Approximate values: calculated results with some random noise added.

This section concerns Pt migration by the vacancy mechanism in Mo (Im-3m, bcc, on Mo's site, paired with a vacancy of Mo), whose solute–vacancy pair binding energy (negative = repulsive) in approximate DFT (r2SCAN) is about 0.62 eV.
The solute–vacancy pair binding energy (negative = repulsive) for vacancy-assisted diffusion of substitutional Ge on Ni sites in Ni (#225, fcc), according to approximate DFT (r2SCAN), is about 0.21 eV.
This section concerns Ge migration by the vacancy mechanism in Ni (Fm-3m, fcc, on Ni's site, paired with a vacancy of Ni), whose solute–vacancy pair binding energy (negative = repulsive) in approximate DFT (r2SCAN) is 0.26 eV.
For the solute–vacancy pair binding energy (negative = repulsive) for vacancy-assisted diffusion of substitutional Ta on Rh sites in Rh (#225, fcc), the approximate DFT (r2SCAN) value is -0.07 eV.
Our approximate DFT (r2SCAN) estimate of the solute–vacancy pair binding energy (negative = repulsive) for vacancy-assisted diffusion of substitutional vanadium on Mo sites in Mo (#229, bcc) is -0.07 eV.
With exchange and correlation described by approximate DFT (r2SCAN), the solute–vacancy pair binding energy (negative = repulsive) for vacancy-assisted diffusion of substitutional Zn on Mo sites in Mo (#229, bcc) is about 0.2 eV.
Approximate DFT (r2SCAN) predicts the solute–vacancy pair binding energy (negative = repulsive) for vacancy-assisted diffusion of substitutional vanadium on Au sites in Au (#225, fcc) to be about -0.02 eV.
Turning to vacancy-assisted diffusion of substitutional Ta on W sites in W (#229, bcc), the approximate DFT (r2SCAN) solute–vacancy pair binding energy (negative = repulsive) amounts to -0.06 eV.
For Re migration by the vacancy mechanism in Nb (Im-3m, bcc, on Nb's site, paired with a vacancy of Nb), the solute–vacancy pair binding energy (negative = repulsive) at the approximate DFT (r2SCAN) level of theory is about 0.2 eV.
Note that the approximate DFT (r2SCAN) solute–vacancy pair binding energy (negative = repulsive) for vacancy-assisted diffusion of substitutional Mg on Cu sites in Cu (#225, fcc) is 0.08 eV.
For vacancy-assisted diffusion of substitutional Ni on Ta sites in Ta (#229, bcc), the approximate DFT (r2SCAN) solute–vacancy pair binding energy (negative = repulsive) is 0.44 eV.
The approximate DFT (r2SCAN) result for the solute–vacancy pair binding energy (negative = repulsive) of vacancy-assisted diffusion of substitutional Ga on Nb sites in Nb (#229, bcc) is 0.38 eV.
For vacancy-assisted diffusion of substitutional Cr on Ru sites in Ru (#194, hcp), the solute–vacancy pair binding energy (negative = repulsive) at the approximate DFT (r2SCAN) level of theory is -0.05 eV.
Approximate DFT (r2SCAN) solute–vacancy pair binding energy (negative = repulsive) for vacancy-assisted diffusion of substitutional In on Ni sites in Ni (#225, fcc): 0.4 eV.
